Estimates for ideal, clean interfaces

- P-6m2 MoP(0001) on P-3m1 CaMg2N2(0001): ML-predicted r2SCAN+rVV10 (remark: this method failed a lab check: work of separation) work of separation (WoS) 1.4 J/m²